Output of a DFT surrogate for possibly hypothetical materials.

Zn7Rb4Ge6Sb10 [R3c] (temperature: 300) was studied in ML-r2SCAN, where its direction-averaged phonon thermal conductivity of the isotopically pure crystal at 300 K from the Boltzmann transport equation with r2SCAN equals 0.68 W/m-K.

Within ML-HSE06 + spin-orbit coupling, a ZnSe0.125S0.875/ZnS heterostructure, coherently strained to (001)-oriented ZnS0.9375Te0.0625 (remark: this method failed a lab check) is found to have an electron barrier from the first layer into the second layer of 0.04 eV.

Within ML-r²SCAN+rVV10, Ba2PbO4(001) with a KI(110) overlayer (remark: this method failed a lab check) is found to have a work of interfacial separation of 0.35 J m-2.

Within ML-DD-RSH-CAM, the Br_{S} defect in HfS2 [Fd-3m] (remark: further charges may be stable) is found to have a (+/0) defect level above the top of the valence band of 1.66 eV.

Within ML-r²SCAN+rVV10, the Pt3Sn(111)/polar orthorhombic hafnia-structured ZrO2(100) interface (remark: this method failed a lab check) is found to have a work of separation (WoS) of 1.03 J m-2.

Within ML-HSE06 + spin-orbit coupling, a GaP0.4375As0.5625/GaP0.5As0.5 heterostructure, coherently strained to (001)-oriented GaAs (remark: this method failed a lab check) is found to have an electron barrier from the first layer into the second layer of 0.02 eV.

Pd6Sr5Ba4O21 [P-1] was studied in ML-r2SCAN, where its direction-averaged coefficient of linear thermal expansion (CLTE) at 300 K equals 11.0 ×10⁻⁶ K⁻¹.

Co(0001) on BaF2(111) (fluorite structure) was studied in ML-r²SCAN+rVV10 with HSE06 band edges, where its n-SBH equals 3.29 eV.